ML-r2SCAN predicts that As2MgMnS4Br2 (space group C2/m) has a separation of the two highest valence bands in the VBM spin channel of 0.05 eV.
ML-r2SCAN+U gives InCr(BS3)2 (space group R-3) a separation of the two highest valence bands in the VBM spin channel of 0.03 eV.
ML-r2SCAN predicts that Sr2InCu2AlO7 (space group Ibam) has a separation of the two highest valence bands in the VBM spin channel of 0.00 eV.
ML-r2SCAN+rVV10 gives KRb4Pu4Ag3I24 (space group P-4b2) a separation of the two highest valence bands in the VBM spin channel of 0.01 eV.
ML-r2SCAN+U predicts that Li2FeCo(PO4)2F2 (space group P-1) has a separation of the two highest valence bands in the VBM spin channel of 0.04 eV.
ML-r2SCAN+U+rVV10 predicts that RbInVBr6 (space group P-31c) has a separation of the two highest valence bands in the VBM spin channel of 0.00 eV.
ML-r2SCAN+U gives Ni3Mn2NbO9 (space group P-3m1) a separation of the two highest valence bands in the VBM spin channel of 0.11 eV.
ML-r2SCAN predicts that CuTaO3F (space group P-1) has a separation of the two highest valence bands in the VBM spin channel of 0.01 eV.
ML-r2SCAN+U gives NaVNi3N6O21 (space group Amm2) a separation of the two highest valence bands in the VBM spin channel of 0.03 eV.
ML-r2SCAN+U gives CeTiF6 (space group Immm) a separation of the two highest valence bands in the VBM spin channel of 0.18 eV.
ML-r2SCAN+U predicts that SrSnMo2O6 (space group C2/c) has a separation of the two highest valence bands in the VBM spin channel of 0.02 eV.
ML-r2SCAN gives Rb3KLi2Fe2F12 (space group R3m) a separation of the two highest valence bands in the VBM spin channel of 0.01 eV.